# Values estimated by a neural network for materials that may not exist

Calculations on Ge1 Sn1 Y2 Zn2 [Pmmn] with ML-r2SCAN yield an optical dielectric constant (imaginary part, 633 nm) of 20. Calculations on Ag2 Sr3 Zn9 [Immm] with ML-r2SCAN yield an optical dielectric constant (imaginary part, 633 nm) of 16. Calculations on Ce4 Ni1 Se3 [Cmmm] with ML-r2SCAN+rVV10 yield an optical dielectric constant (imaginary part, 633 nm) of 9. With ML-r2SCAN, we obtain for SrAuGa2 [Amm2] an optical dielectric constant (imaginary part, 633 nm) of 18. With ML-r2SCAN, we obtain for Ga1 Mn1 Pt5 [P4/mmm] an optical dielectric constant (imaginary part, 633 nm) of 27. Calculations on Bi12 Ge4 Sc1 Sr1 [P3m1] with ML-r2SCAN+rVV10 yield an optical dielectric constant (imaginary part, 633 nm) of 34. With ML-r2SCAN, we obtain for LaMg5Rh2 [Immm] an optical dielectric constant (imaginary part, 633 nm) of 13. With ML-r2SCAN, we obtain for HfPt2Sn2 [P21/m] an optical dielectric constant (imaginary part, 633 nm) of 23. Calculations on NbRhIrY [I-4m2] with ML-r2SCAN yield an optical dielectric constant (imaginary part, 633 nm) of 22. With ML-r2SCAN, we obtain for Mg10Zr2TiAlAu2 [P4mm] an optical dielectric constant (imaginary part, 633 nm) of 26. With ML-r2SCAN, we obtain for Pd4AuBi [C2/m] an optical dielectric constant (imaginary part, 633 nm) of 20. With ML-r2SCAN, we obtain for HfPd6Au [P4/mmm] an optical dielectric constant (imaginary part, 633 nm) of 22. With ML-r2SCAN, we obtain for Nb4MoCo3 [P4/mmm] an optical dielectric constant (imaginary part, 633 nm) of 30. Calculations on Ag1 Ba1 Cd1 S2 [R-3m] with ML-r2SCAN yield an optical dielectric constant (imaginary part, 633 nm) of 2. With ML-r2SCAN, we obtain for Ag3 Ni4 Pd4 Sc4 Si9 [Cm] an optical dielectric constant (imaginary part, 633 nm) of 19. With ML-r2SCAN, we obtain for Al1 Ru1 Sc3 [P6_3/mmc] an optical dielectric constant (imaginary part, 633 nm) of 20. With ML-r2SCAN, we obtain for C11 Cr12 N4 Sc6 Te3 [P4mm] an optical dielectric constant (imaginary part, 633 nm) of 16. Calculations on Ag3 Au1 Ca2 [P-3m1] with ML-r2SCAN yield an optical dielectric constant (imaginary part, 633 nm) of 12. With ML-r2SCAN, we obtain for Pt1 Rh1 Ti1 Zn1 [I-4m2] an optical dielectric constant (imaginary part, 633 nm) of 26. Calculations on Eu2 Li1 Si3 [C2/m] with ML-r2SCAN yield an optical dielectric constant (imaginary part, 633 nm) of 11. Calculations on Au4 Pd1 Sn12 [Im-3] with ML-r2SCAN yield an optical dielectric constant (imaginary part, 633 nm) of 31. With ML-r2SCAN, we obtain for Mg8Mo2Zn [Cm] an optical dielectric constant (imaginary part, 633 nm) of 25. Calculations on Ag2 Ga4 Se8 V3 [P-3m1] with ML-r2SCAN yield an optical dielectric constant (imaginary part, 633 nm) of 5. Calculations on Pt8 Sn1 Zn2 [C2/m] with ML-r2SCAN yield an optical dielectric constant (imaginary part, 633 nm) of 24.